Surrogate-model predictions (not first-principles results):

With ML-r2SCAN, we obtain for Pt3RuAg2Zn6 (Pmn21) a shear modulus of 50 GPa.
Calculations on Hf6CI12 (R-3) with ML-r²SCAN+rVV10 yield an enthalpy of formation of -0.97 eV per atom.
With ML-r²SCAN with HSE06's shift, we obtain for non-crystalline Si0.43Mg0.39B0.18O0.776N0.496 (remark: a learned potential made the glass; this method failed a lab check) an estimated optical band gap (Tauc) of 5.12 eV.
With ML-r2SCAN, we obtain for Ge7ZnIn16Br32(10-1) (C2/m) an ionisation energy of 5.38 eV.
With ML-r²SCAN+rVV10 with HSE06 band edges, we obtain for Sr3P4(110) (Fdd2)/GaP(110) (F-43m), coincidence cell 2 a valence band offset (Sr3P4 relative to GaP) of 0.31 eV.
Calculations on an InAlP (93.75% In)/GaAsSb (12.5% Sb) heterostructure, coherently strained to (001)-oriented AlAs0.8125Sb0.1875 with ML-HSE06+SOC (remark: this method failed a lab check) yield a conduction band offset (GaAs0.875Sb0.125 relative to In0.9375Al0.0625P) of -0.08 eV.
Calculations on PtTb2Ge3(20-21) (P6/mmm) with ML-r2SCAN yield an E_vac − E_F of 3.90 eV.
With ML-r2SCAN, we obtain for ZnMgSr2P2F2(100) (P42/nnm) (from the bulk band edges) an ionisation energy of 3.92 eV.
With ML-r2SCAN, we obtain for the Ag(Sb) alloy at 750 K a ΔG_seg (bulk → GB) of -0.15 eV.
With ML-r2SCAN, we obtain for Mo2TiGe6 (C222) an intraband plasma frequency of 2.19 eV.
With ML-HSE06, we obtain for MgLiH3(11-20) (R3c) (from the bulk band edges) an ionisation energy of 6.81 eV.
With ML-r²SCAN+rVV10 with HSE06 band edges, we obtain for Y on Cd's site in Cu2CdSiTe4 (I-42m) (remark: further charges may be stable) a (1+/0) donor level above the valence band of 1.19 eV.
Calculations on Al0.8125Ga0.1875N/Mg0.3125Zn0.6875O on Mg0.1875Zn0.8125O(0001) with ML-HSE06+SOC (remark: this method failed a lab check) yield a conduction band offset (Mg0.3125Zn0.6875O relative to Al0.8125Ga0.1875N) of -0.90 eV.
Calculations on Pt5Fe5Sc8YCa (R-3m) with ML-r2SCAN yield an enthalpy of formation of -0.67 eV per atom.
With ML-r²SCAN+rVV10, we obtain for AlLiRb2P2 (Ibam) a m_h* of 1.22 m0.
With ML-r²SCAN+rVV10, we obtain for BiAgSr (Pnma) a bulk elastic modulus of 47.2 GPa.